Learned estimates of DFT results for possibly hypothetical materials (not simulated directly):

Ba4Ta2ZnCd2O12 (space group P-1) / ML-DFT (r2SCAN) / TD 373 K
Ta₈C₇ (space group #212) / ML-DFT (r2SCAN) / TD 525 K
SrZrSi (space group #63) / ML-DFT (r2SCAN) / TD 286 K
VFeS₄ (space group #10) / ML-r2SCAN+rVV10 / TD 355 K
Ba₂PtCuIn₄ (space group #38) / ML-DFT (r2SCAN) / TD 191 K
W₂Mo₃Si₃ (space group #72) / ML-DFT (r2SCAN) / TD 497 K
O₇Sn₄ (space group #12) / ML-DFT (r2SCAN) / TD 405 K
Ba₇In₃Co₇Ge₇Ir₂ (space group #12) / ML-r2SCAN+rVV10 / TD 220 K
CrRh6Pd (space group P4/mmm) / ML-DFT (r2SCAN) / TD 465 K
Cu₈Ge₄SbAsPd₈ (space group #12) / ML-DFT (r2SCAN) / TD 253 K
Be₃SiC₂ (space group #194) / ML-DFT (r2SCAN) / TD 1036 K
Ti₆GaAs₂ (space group #189) / ML-DFT (r2SCAN) / TD 480 K
Ca₂TiIr₃ (space group #194) / ML-DFT (r2SCAN) / TD 275 K
AgAl2Sb3O12 (space group P-1) / ML-r2SCAN+U / TD 620 K
Zr₅Y (space group #65) / ML-DFT (r2SCAN) / TD 278 K
Sc₃Ni₂ (space group #2) / ML-DFT (r2SCAN) / TD 294 K